Properties predicted by machine learning for possibly hypothetical materials.

tetragonal U₄O₅(201) surface [P4₂/nmc]
functional: an ML model of the study of adsorption in HSE06 (starting from r²SCAN's structures)
adsorption energy E_ads of H at the HSE06 level: -0.57 eV

cubic YNi₄In(110) surface [F4̄3m]
functional: ML-RPBE
adsorption energy of atomic oxygen at the GGA-RPBE level: -0.95 eV

cubic Fe₄Cu₂O(111) surface [Fd3̄m]
functional: ML-RPBE
adsorption energy of atomic oxygen at the GGA-RPBE level: -0.48 eV

NbNO5 [Cmcm], (111) surface
functional: ML-RPBE
adsorption energy of atomic carbon at the GGA-RPBE level: 4.31 eV